Learned estimates of DFT results for real and hypothetical materials (not calculations):

Formula, Symmetry, System, Method, Remark, Result
ZnSiO3, C2/c, F on O's site, ML-HSE06, further charges may be stable, donor ionization energy (+/0) 0.5 eV
Cs2CeO3, Pc, -, ML-r2SCAN, -, modulus of elasticity in tension 36 GPa
Dy₂Ga₇Mo₂CN₄, Pmmm, -, ML-r2SCAN, -, C13 79 GPa
Pd₂Rh₄Co₃, P3m1, -, ML-r2SCAN, -, lightness (L*) 88